Machine-learning estimates, not calculations

fcc Al(100) deposited on L10 NbIr(101) / ML-r2SCAN+rVV10 / work of separation W_sep: 3.8 J/m²
P63/mmc Be(0001) on Fm-3m NaF(100) / ML-r2SCAN+rVV10 (remark: this method failed a lab check: work of separation) / work of separation W_sep: 0.3 J/m²
trigonal CaCd₂Sb₂(0001) deposited on paraelectric BaAl₂O₄(0001) / ML-r2SCAN+rVV10 / work of separation W_sep: 1 J/m²
ε-Cu₁₅Si₄(100) deposited on cubic SrSe(100) / ML-r2SCAN+rVV10 (remark: this method failed a lab check: work of separation) / work of separation W_sep: 0.9 J/m²
monoclinic TaSe₃(001) deposited on cubic Ca₃SnO(110) / ML-r2SCAN+rVV10 (remark: this method failed a lab check: work of separation) / work of separation W_sep: 1.4 J/m²
Pca21 ZrO2(110) on Ia-3 In2O3(110) / ML-r2SCAN+rVV10 / work of separation W_sep: 3 J/m²
tetragonal MnAl(001) deposited on hexagonal BeO(0001)B / ML-r2SCAN+rVV10 (remark: this method failed a lab check: work of separation) / work of separation W_sep: 1.8 J/m²
cubic NdB₆(111) deposited on monoclinic MoO₂(101̄) / ML-r2SCAN+rVV10 / work of separation W_sep: 1.8 J/m²
β-PbF₂(111) deposited on rhombohedral RbErS₂(0001) / ML-r2SCAN+rVV10 / work of separation W_sep: 0.3 J/m²
Ir(001)/Ta-terminated Ta₂B(001) / ML-r2SCAN+rVV10 (remark: this method has passed no lab check, and failed one on pairs that react) / work of separation W_sep: 6.6 J/m²
hexagonal Hf(101̄1) deposited on hexagonal ZnS(101̄0) / ML-r2SCAN+rVV10 (remark: this method failed a lab check: work of separation) / work of separation W_sep: 2 J/m²
C2/m Hf2Te(100) on Fm-3m Ir(100) / ML-r2SCAN+rVV10 / work of separation W_sep: 4.1 J/m²